Machine-learning estimates, not calculations

surrogate r²SCAN+rVV10 predicts that Pm-3m VTc(100) on Fm-3m BaTe(100) (remark: this method failed a lab check: work of separation) has a work of separation W_sep of 1.51 J m-2.

surrogate r²SCAN+rVV10 gives the Ca(001)/TaN-terminated Ta2N(10−11) interface (remark: this method has passed no lab check, and failed one on pairs that react) a work of separation W_sep of 1.91 J m-2.

surrogate r²SCAN+rVV10 predicts that RbLuS2(0001) [R-3m] with a SrZnF4(112) [I41/a] overlayer has a work of separation W_sep of 0.37 J m-2.

surrogate r²SCAN+rVV10 gives the Ca(111)/BaWO4(001) interface (remark: this method failed a lab check: a work of adhesion's change between two substrates) a work of separation W_sep of 0.92 J m-2.